{"compound": "Al2GeO5", "space_group": "P-1", "method": "ML-r²SCAN", "vibrational free energy (600 K) [meV/atom]": 14}